ML-r2SCAN predicts that TiReN (P-62m) has a 44 component of the elastic stiffness tensor in Voigt notation of 174.8 GPa.

ML-r2SCAN predicts that Rb2BiF5 (Pnma) has an elastic anisotropy index Aᵁ of 0.33.

ML-r2SCAN predicts that CaZn2WN4 (Pbca) has an estimated hydrostatic deformation potential of the gap (dE_g/dlnV) of -1.24 eV.

ML-r2SCAN predicts that Sr8AgN2 (C2/m) has a ΘD of 153 K.

ML-r2SCAN+rVV10 with HSE06 band edges gives a SiC(110) (F-43m)/CaSb2O6(10-12) stack, fit 2 a conduction-band offset (SiC minus CaSb2O6) of 0.19 eV.

ML-r2SCAN gives LuN (P63mc) a hole effective mass along the c axis of 0.48 m_e.

ML-r2SCAN+rVV10 predicts that a film of InP(110) on trigonal Si3N4(10-10) has a potential step due to the interface dipole of -0.30 eV.

ML-r2SCAN+rVV10 and r2SCAN predicts that MgCdTe2 (Pmc21) has a k²_max (thickness-shear mode) of 1.5 %.

ML-r2SCAN gives GaScZn4 (Pmmm) a maximum plasma frequency of 6.64 eV.

ML-r2SCAN+U shifted to the HSE06 gap predicts that SrMn4NiBO10 (I-42m) has a n(0) of 2.42.

ML-r2SCAN predicts that Na3AuO2 (P42/mnm) has a highest lattice vibrational frequency of 638 1/cm.

ML-r2SCAN predicts that RhNi2Zn4 (Cmmm) has a ΘD of 360 K.